{"compound": "LaNiAl", "space_group": "Pnma", "method": "ML-r²SCAN", "intraband plasma frequency [eV]": 2.40}
{"compound": "amorphous SiO2/HfO2 with a dipole layer of Tm oxide (3.6×10¹⁴ cations/cm²)", "method": "ML-r²SCAN", "remark": "a learned potential made the glass; this method failed a lab check; the HfO2 is largely crystalline", "shift in threshold voltage [V]": -0.244}
{"compound": "crystalline Ir3Ni/Al2O3 interface", "method": "ML-r²SCAN", "remark": "a learned potential made the glass", "work of adhesion W_ad for rigid separation [J m-2]": 1.26}
{"compound": "amorphous Ba20.3Y14.5Ta6.6O58.6", "method": "ML-r²SCAN+rVV10", "remark": "a learned potential made the glass", "density [g/cm³]": 5.76}